Machine-learning estimates for possibly hypothetical materials (not first-principles results).

compound & symmetry & system & theory & remark & result \\
\hline
Rb2Ta3VAs2O16 & P-43m & - & ML-DFT (r2SCAN) & without LO-TO splitting & top optical phonon 952 cm-1 \\
Ti2Ga/3C-SiC (110) Schottky contact & - & - & ML-r²SCAN with HSE06 band edges & this method failed a lab check & electron barrier 0.29 eV \\
MgNb2O6(201) slab & P21/c & - & ML-DFT (r2SCAN) & - & surface energy 1.01 J/m2 \\
1L-phosphorene contacted by Re (10-10) & - & - & ML-r²SCAN+rVV10 & - & unrelaxed work of separation 4.82 J/m² \\
La5ZnSn3(0001) slab & P63/mcm & - & ML-RPBE & - & adsorption energy of N by RPBE -1.98 eV \\
Mg2ZnAl & Pmmm & neutral Mg monovacancy, Mg-rich growth conditions & ML-DFT (r2SCAN) & - & defect formation energy 0.48 eV \\
AgSeH(120) slab & Ama2 & - & ML-r²SCAN+rVV10 & - & surface energy 0.25 J/m2 \\
Pb3GeO5 & P21 & F substitutional on O, Δμ at the growth limit of lowest defect ΔHf & ML-r²SCAN with HSE06 band edges & further charges may be stable & formation energy with Fermi level in mid gap 0.00 eV \\